Rough figures, taken from calculations and perturbed at random

When a complex of Ta on the Hf sublattice and one N atom in an interstitial position at nearest-neighbour separation in monoclinic HfO2 is calculated with approximate HSE06 (remark: Ta_Hf–N_i can rearrange into a lower defect), the +2/0 level relative to the VBM is 2.48 eV.